Estimated by a model fitted to DFT

CaF2 (space group #225), diffusion of fluorine-site sulfur via fluorine vacancies, fluorite-type, neutral | ML-DFT-HSE06 | migration barrier 1.75 eV
4H-SiC, aluminum–nitrogen complex (Al(C)–N(i)) | ML-DFT-HSE06 | complex binding energy (> 0 is attractive) for Al(C)[+] + N(i)[+] ⇌ (Al(C)-N(i))[2+] 1.9 eV
polar orthorhombic HfO2 (space group #29), nitrogen–lithium complex (N(O)–Li(i)) | surrogate DFT-HSE06 | complex binding energy (> 0 is attractive) for neutral defects 4.04 eV
wurtzite GaN, barium–chromium complex (Ba(Ga)–Cr(i)) | ML-estimated DFT-HSE06 | complex binding energy (> 0 is attractive) for n-type limit, E_F = E_c 0.47 eV
β-Ga2O3, lithium–cobalt complex (Li(Ga)–Co(i)) | ML-predicted DFT-HSE06 | complex binding energy (> 0 is attractive) for n-type limit, E_F = E_c 1.58 eV
diamond (C), nitrogen–silicon complex (NC–SiC) | ML-DFT-HSE06 | complex binding energy (> 0 is attractive) for E_F = E_v + E_g/2 1.14 eV
diamond cubic Si (space group #227), vacancy–nickel complex (Va(Si)–Ni(i)) | ML-DFT-HSE06 | complex binding energy (> 0 is attractive) for Va(Si)[-] + Ni(i)[0] ⇌ (Va(Si)-Ni(i))[-] 1.48 eV
zincite (ZnO), bromine–copper complex (BrO–CuZn) | ML-DFT-HSE06 (remark: shallow levels aren't counted) | (+/0) CTL below the CBM 0.38 eV
HfSiO4 (space group #141), diffusion of interstitial arsenic, zircon-type, +5 charge state | ML-DFT-r2SCAN | migration barrier 1.51 eV
Al2O3 (space group #12), diffusion of interstitial zirconium, θ-phase, neutral | ML-DFT-HSE06 | migration barrier 0.98 eV
ZnGaInO4 (space group #10), niobium–zinc complex (NbIn–ZnO), ordered alloy | ML-DFT-HSE06 (remark: shallow levels aren't counted) | (+/0) CTL below the CBM 1.08 eV
alpha-quartz SiO2, lithium–sodium complex (Li(i)–Na(i)) | surrogate DFT-HSE06 | complex binding energy (> 0 is attractive) for Li(i)[+] + Na(i)[+] ⇌ (Li(i)-Na(i))[2+] -1.1 eV
GaAs (space group F-43m), Cu migration by the interstitial mechanism, zinc-blende, charge 0 | ML-predicted DFT-HSE06 | migration barrier 0.3 eV
wurtzite AlN, arsenic–tungsten complex (AsN–WAl) | ML-predicted DFT-HSE06 | complex binding energy (> 0 is attractive) for As(N)[0] + W(Al)[2-] ⇌ (As(N)-W(Al))[2-] 1.23 eV
GaP (space group #216), diffusion of interstitial tantalum, zinc-blende, +3 charge state | ML-estimated DFT-r2SCAN | migration barrier 1.73 eV
tetragonal TiSrO3 (space group #140), manganese–vacancy complex (MnSr–VO) | ML-DFT-HSE06 (remark: shallow levels aren't counted) | (3+/2+) CTL below the CBM 2.17 eV
c-BAs, arsenic–lutetium complex (AsB–LuB) | surrogate DFT-HSE06 (remark: shallow levels aren't counted) | (+/0) CTL below the CBM 0.6 eV
A-La2O3, zirconium–iron complex (Zr(La)–Fe(i)) | surrogate DFT-HSE06 (remark: shallow levels aren't counted) | (-/3-) CTL above the VBM 5.21 eV
baddeleyite (ZrO2), chlorine–zinc complex (ClO–ZnZr) | ML-DFT-HSE06 | complex binding energy (> 0 is attractive) for Cl(O)[3+] + Zn(Zr)[+] ⇌ (Cl(O)-Zn(Zr))[4+] 1.71 eV
β-Si3N4 (space group P63/m), Sr on Si's site next to Zr on Si's site | surrogate DFT-HSE06 (remark: shallow levels aren't counted) | (+/0) CTL below the CBM 5.29 eV
cubic ZnTe, silicon–oxygen complex (Si(Zn)–O(i)) | surrogate DFT-HSE06 | complex binding energy (> 0 is attractive) for p-type limit, E_F = E_v 0.31 eV
bixbyite In2O3 (space group Ia-3), As on O's site next to Ca on In's site | surrogate DFT-HSE06 (remark: shallow levels aren't counted) | (2+/0) CTL above the VBM 2.18 eV
Cu2O (space group #224), copper–sulfur complex (CuO–SO) | ML-DFT-HSE06 (remark: shallow levels aren't counted) | (3+/2+) CTL below the CBM 1.75 eV
sphalerite (ZnS), carbon–vacancy complex (CS–VZn) | surrogate DFT-HSE06 (remark: shallow levels aren't counted) | (2-/3-) CTL above the VBM 2.59 eV
cubic Sc2O3 (space group Ia-3), interstitial Cl next to interstitial H | ML-DFT-HSE06 (remark: shallow levels aren't counted) | (2+/+) CTL below the CBM 2.95 eV
ZrHfO4 (space group #7), silicon–tantalum complex (SiZr–TaHf), ordered alloy | surrogate DFT-HSE06 (remark: shallow levels aren't counted) | (3-/4-) CTL below the CBM 0.22 eV
CuAu-I ordered GaInAs2 (space group #115), fluorine–zirconium complex (FAs–ZrGa), ordered alloy | ML-DFT-HSE06 | complex binding energy (> 0 is attractive) for n-type limit, E_F = E_c 0.81 eV
rhombohedral perovskite AlLaO3, carbon–tantalum complex (CO–TaAl) | surrogate DFT-HSE06 (remark: shallow levels aren't counted) | (4+/2+) CTL above the VBM 2.23 eV
sinoite (Si2N2O), fluorine–iodine complex (FN–IN) | ML-DFT-HSE06 (remark: shallow levels aren't counted) | (0/2-) CTL above the VBM 5.15 eV
rutile TiO2 (space group #136), aluminum–beryllium complex (AlTi–BeTi) | ML-estimated DFT-HSE06 (remark: shallow levels aren't counted) | (+/-) CTL above the VBM 0.5 eV
cassiterite (SnO2), carbon–nitrogen complex (CO–NO) | ML-estimated DFT-HSE06 (remark: shallow levels aren't counted) | (3+/+) CTL above the VBM 2.19 eV
fluorite CeO2, nitrogen–nickel complex (N(O)–Ni(i)) | ML-estimated DFT-HSE06 | complex binding energy (> 0 is attractive) for N(O)[+] + Ni(i)[2+] ⇌ (N(O)-Ni(i))[3+] 0.64 eV